Estimates, from a fitted model

# ML-estimated Debye temperature Θ_D [K]; ML-estimated thermal conductivity [W/mK]
CoNi9, 461 130
Nd₂Pd₀.₉Rh₂.₁Ge₅, 298 9
Fe₄Te₈P₂ (space group R3̄, no. 148), 175 1.6
La0.9Eu0.1Au0.913Sb2, 210 11
Sb₀.₈W₀.₂Se₂, 170 0.9
Li₅Hg₂Al (space group I4/mcm, no. 140), 232 29
Nb₃Ir₇, 403 45
Cr0.968Sn0.242Te2, 186 1.5
TbNiB₄ (space group Pbam, no. 55), 664 25
SiGeMo, 623 18
Pr₀.₉₈Sb₀.₂₀₂₅Ge₀.₆₀₇₅Te₁.₂₁, 209 0.79
Gd₂Mo₄Rh₃C₃, 329 12
NbGePd₂, 189 9
PPtSr, 259 11
ZrAs1.4Se0.485S0.015, 355 3.6
MgInP, 287 3.8
BaBi2F8, 251 0.68
TaI5 (space group P-1), 99.8 0.71
EuSi0.95Ge0.05, 270 2.3
NaV₂RbS₄F₄ (space group P2/c, no. 13), 236 1.1
La₄Te₃O₄, 245 3.0
AlGe5Rh3, 347 10
SrSn₂Pd₂, 198 21
NbCoI, 209 3.9
BaYb₂, 111 3.1
ZrP₁.₇S₀.₃, 475 7.8
PrPdSi₄, 400 19
Ca₁₄Al₈Si₃, 364 3.8
Ir0.97Ru0.03, 409 120
OP, 298 7.7
Rb₀.₂Ar₀.₈, 87.2 11
CaPd₂Ga₂, 234 41